Estimates, from a fitted model

Exercise 4. Use the fact that the ML-estimated formation enthalpy of Si₃Ni is -0.22 eV/atom. Exercise 4. Use the fact that the ML-estimated formation enthalpy of Ga₃.₇₅B₀.₂₅CO₄ is -1.74 eV/atom.